Surrogate-model predictions

P63/mmc Ti3AlC2(0001) on P63/mmc BN(0001) by ML-r2SCAN+rVV10 (remark: this method failed a lab check: work of separation) -> work of separation per unit area 1.16 J/m²
iridium (111) coating on ditantalum boride (101) by ML-r2SCAN+rVV10 (remark: this method has passed no lab check, and failed one on pairs that react) -> interface separation energy 5.41 J/m²
hexagonal niobium disilicide (10-10)/cubic beryllium sulfide (100) stack by ML-r2SCAN+rVV10 (remark: this method failed a lab check: work of separation) -> work of separation per unit area 1.75 J/m²
body-centered cubic vanadium (111)/face-centered cubic gold (111) stack by ML-r2SCAN+rVV10 -> work of separation per unit area 3.62 J/m²
rhombohedral HgIn (11-20)/cubic cadmium selenide (110) stack by ML-r2SCAN+rVV10 (remark: this method failed a lab check: work of separation) -> work of separation per unit area 0.57 J/m²
P-1 Nb2Se9(001) on Pm-3m BaZrO3(100) by ML-r2SCAN+rVV10 -> work of separation per unit area 0.39 J/m²
Fd-3m LuRh2(111) on P-3m1 CaI2(0001) by ML-r2SCAN+rVV10 (remark: this method failed a lab check: work of separation) -> work of separation per unit area 0.5 J/m²
cubic tantalum nitride (100)/tetragonal thorium oxytelluride (001) stack by ML-r2SCAN+rVV10 (remark: this method failed a lab check: work of separation) -> work of separation per unit area 0.78 J/m²
cadmium (0001) coating on ruthenium dioxide (100) by ML-r2SCAN+rVV10 (remark: this method has passed no lab check, and failed one on pairs that react) -> interface separation energy 1.14 J/m²
Mo(110) on MgTiO3(0001) (ilmenite structure) by ML-r2SCAN+rVV10 (remark: this method failed a lab check: a work of adhesion's change between two substrates) -> interface separation energy 1.42 J/m²
antifluorite potassium telluride (110)/cubic germanium (100) stack by ML-r2SCAN+rVV10 -> work of separation per unit area 0.74 J/m²
tetragonal Ir₃Si (110)/L12 NbRh₃ (100) stack by ML-r2SCAN+rVV10 -> work of separation per unit area 7.06 J/m²